Neural-network predictions for possibly hypothetical materials:

Within ML-HSE, an I$_\text{S}$ center in AuPS$_4$ (space group P$\bar{1}$) (remark: further charges may be stable) is found to have a (0/−) level relative to the valence band maximum of 1.51 eV.
As on Si's site in SiC (space group P63mc) was studied in ML-r2SCAN with HSE06 band edges (remark: further charges may be stable), where its (0/−) level relative to the valence band maximum equals 2.98 eV.